{"formula": "amorphous Si23Se77 (at.%)", "xc": "ML-r²SCAN+D3", "remark": "a learned potential made the glass", "estimated energy gap excluding band tails [eV]": 2.04}
{"formula": "crystalline Zr3Au/amorphous ZrO2", "xc": "ML-r2SCAN", "remark": "a learned potential made the glass", "ideal work of separation with unrelaxed surfaces [J/m²]": 4.09}